Estimated by a model fitted to DFT

## rhombohedral LaAlO3, complex of a Mn_Al substitution and substitutional Y on the La sublattice
ML-HSE06 results
binding energy evaluated at the conduction band's bottom: 0.19 eV

## wurtzite GaN (space group P63mc), nearest-neighbor pair of Ti substituting for Ga and a Ti_Ga substitution
ML-estimated HSE06 results
E_B (neutral): 0.34 eV